Estimates for ideal, clean interfaces

compound & method & remark & work of separation [J m-2] \\
\hline
cubic TaIr$_3$(111) on top of cubic YB$_{12}$(111) & ML-predicted r2SCAN+rVV10 & - & 6.2 \\
rhombohedral Ni$_3$S$_2$(10-11) on top of rhombohedral CsGeI$_3$(11-20) & ML-predicted r2SCAN+rVV10 & this method failed a lab check: work of separation & 0.41 \\
orthorhombic V$_2$C(110) on top of tetragonal TaP(103) & ML-predicted r2SCAN+rVV10 & - & 4.09 \\
trigonal Sb$_2$Te(0001) on top of monoclinic MoO$_2$(10-1) & ML-predicted r2SCAN+rVV10 & - & 0.34 \\
B2 HoRh(110) on top of tetragonal Ta$_3$B$_2$(111) & ML-predicted r2SCAN+rVV10 & - & 3.71 \\
Pb(111) on Sr-ended SrZrO3(010) (orthorhombic perovskite structure) & ML-predicted r2SCAN+rVV10 & this method failed a lab check: a work of adhesion's change between two substrates & 0.61 \\
Pm-3m ScRh3(110) on F-43m CuBr(110) & ML-predicted r2SCAN+rVV10 & this method failed a lab check: work of separation & 1.82 \\
pyrite-type PdAs$_2$(100) on top of cubic CsAu(100) & ML-predicted r2SCAN+rVV10 & this method failed a lab check: work of separation & 1.1 \\
γ′-Cu$_3$Al(021) on top of bcc Na(100) & ML-predicted r2SCAN+rVV10 & - & 1.34 \\
cubic LaRh$_2$(100) on top of fcc Au(100) & ML-predicted r2SCAN+rVV10 & - & 2.82 \\
α-Ti$_2$Se(010) on top of CaFe2O4-type SrY$_2$O$_4$(100) & ML-predicted r2SCAN+rVV10 & this method failed a lab check: work of separation & 1.67 \\
cubic ScN(100) on top of cubic Si(110) & ML-predicted r2SCAN+rVV10 & - & 1.71 \\